Formula; Space group; Method; Estimated band gap including spin-orbit coupling [eV]
GaSrTlF6; No. 149; ML-r2SCAN meta-GGA; 5.1